A fitted model's guesses (not first-principles results):

amorphous Te-Si-Sb-Ge (15 at.% Si, 13 at.% Sb and 9 at.% Ge, balance Te) by an ML model of a learned potential → ρ_mass 5.03 g cm⁻³
amorphous Sb-S-Se-As (29 at.% S, 27 at.% Se and 13 at.% As, balance Sb) by ML-hybrid DFT (HSE06) (remark: a learned potential made the glass) → predicted bandgap energy with band tails omitted 2.08 eV